Machine-learning estimates for known or invented materials (not simulated directly):

| Crystal | Space group | System | Method | Surface energy [J/m²] |
|---|---|---|---|---|
| CdLa4Ni (110) | #216 | - | ML-r2SCAN | 0.86 |
| Ca2O8W3 (001) | #8 | - | ML-r2SCAN+rVV10 | 1.26 |
| CeLa4Al8 | I4/mmm | (111) surface | ML-r2SCAN | 1.11 |
| AlMg2NaS4 (010) | #7 | - | ML-r2SCAN | 0.47 |